* rhombohedral Nd1 Rb1 Te2 in #166: ML-r2SCAN meta-GGA r2SCAN high-frequency relative permittivity 5.85
* triclinic Hf2 In2 Se6 in #2: ML-r2SCAN+rVV10 K0 30.1 GPa
* CaCo2P2 in P-3m1, (10-10) surface: ML-BEEF-vdW, on RPBE's structures CH3 adsorption energy (BEEF-vdW) 0.40 eV
* cubic Sn19 Sr4 Zn4 in #217, temperature: 300: ML-r2SCAN meta-GGA κL (avg., isotopically pure, 300 K, r2SCAN-BTE) 0.40 W/(m K)
* TiAl/c-BN(110): ML-r2SCAN meta-GGA areal energy density of the interface 2.47 J/m²
* In0.5625Ga0.4375As0.875P0.125/GaAs on InP(001): ML-HSE06+SOC (remark: this method failed a lab check) ΔEc (GaAs relative to In0.5625Ga0.4375As0.875P0.125) 0.18 eV
* Co(0001) coating on C40-type NbSi2(0001): ML-r2SCAN+rVV10 (remark: this method failed a lab check) interfacial work of separation 4.51 J/m²
* amorphous Zr54Hf28Si18 oxide: ML-r2SCAN with HSE06's shift (remark: a learned potential made the glass; this method failed a lab check) estimated Tauc-plot optical bandgap 5.31 eV
* trigonal Al7 Cr3 Te14 in #147: ML-r2SCAN+rVV10 ΔHf -0.47 eV/atom
* amorphous Ti68Hf32 oxide: ML-r2SCAN+rVV10 (remark: a learned potential made the glass) mass density ρm 5.83 g/cm³
* orthorhombic Eu1 Hf2 O6 Sr1 (131) in #65, from the bulk band edges: ML-HSE06 hybrid DFT VBM depth below vacuum 3.47 eV
* Tl2Zn3Se4 in Ibam: ML-r2SCAN+rVV10 shear modulus 15.0 GPa
* amorphous Al29.5Si9.4Ba3.9O37.8N19.5: ML-r2SCAN+rVV10 (remark: a learned potential made the glass) E-modulus 144 GPa
* orthorhombic Ca1 Cu1 Sb2 in #63: ML-r2SCAN meta-GGA resistivity ρ at 300 K 26.7 μΩ·cm
* trigonal Co4 Ga3 Ge3 (10-10) in #156: ML-r2SCAN meta-GGA γ_surf 1.31 J/m²
* triclinic Ag1 Ca2 O3 in #2: ML-r2SCAN meta-GGA (remark: without LO-TO splitting) ω_max(Γ) 523 cm⁻¹
* β-Ga1.25Al0.75O3/β-Ga0.5Al1.5O3 interface, strained to β-Ga2O3 (001): an ML model of a dielectric-dependent hybrid+SOC (remark: this method failed a lab check) ΔEc (β-Al1.5Ga0.5O3 relative to β-Al0.75Ga1.25O3) 0.64 eV
* Bi2O2(SO3) in P-1: ML-HSE06 hybrid DFT estimated band gap 3.45 eV
* amorphous Ti63Fe29Hf8 oxide: ML-r2SCAN+rVV10 (remark: a learned potential made the glass) E-modulus 119 GPa
* amorphous nickel-iridium-phosphorus (47 at.% Ni, 43 at.% Ir and 10 at.% P): ML-r2SCAN meta-GGA (remark: a learned potential made the glass; the modulus is about 15% above a fully relaxed glass's) E-modulus 147 GPa
* Y2CoRhB2N2 in P-4m2: ML-r2SCAN meta-GGA K0 206 GPa
* Ti2Ga3 on BeTe(110): ML-r2SCAN with HSE06 band edges (remark: this method failed a lab check) n-type barrier height 1.66 eV
* crystalline Nb3TiN4 on amorphous Al2O3: ML-r2SCAN meta-GGA (remark: a learned potential made the glass; this method failed a lab check) effective workfunction Φ_eff 3.77 eV
* CdF2 in P212121: ML-r2SCAN meta-GGA ε∞ 2.68
* orthorhombic In2 O7 Se2 Zr3 in #36: ML-evGW0 estimated band gap 2.67 eV
* monoclinic O12 Sb6 Si1 (001) in #10: an ML model of the study of adsorption in HSE06+D4 (starting from r2SCAN+rVV10's structures) CO adsorption energy (HSE06+D4) -0.16 eV
* monoclinic Ce1 Dy1 S3 in #11: ML-optB86b-vdW ΔHf -2.26 eV/atom
* monoclinic O11 Tl2 V4 in #12: ML-r2SCAN meta-GGA estimated band gap 1.74 eV
* tetragonal B2 Pd5 Sc3 in #127, (Pd_Sc + Sc_Pd) defect complex, charge: 0: ML-r2SCAN meta-GGA energy cost of swapping two nearby atoms 1.89 eV
* orthorhombic Cd1 Fe1 Li1 O3 in #44: ML-r2SCAN meta-GGA ΔHf -1.63 eV/atom
* C13H12F3N5 in P-1: ML-r2SCAN+rVV10 electron band mass 7.0 m0
* TaPd on top of amorphous ZrO2: ML-r2SCAN meta-GGA (remark: a learned potential made the glass) W_sep (unrelaxed) 2.61 J/m²